Co1 Si16 Y15 (space group Cm) | ML-r²SCAN | rigidity modulus 65 GPa
LiPt6Si (space group Cmc21) | ML-r²SCAN+rVV10 | bulk modulus B 227 GPa